Surrogate-model predictions

Crystal  Functional  Work of separation [J/m²]
TmMg(110) (Pm-3m) covered by CoSi(110) (P213)  ML-estimated r2SCAN+rVV10  3.25